Rough figures, taken from calculations and perturbed at random

compound & space group & system & theory & transition level below conduction band (0/-1) [eV] \\
\hline
monoclinic HfO2 & P21/c & Nb on Hf's site next to Y on Hf's site & approximate HSE06 & 2.02 \\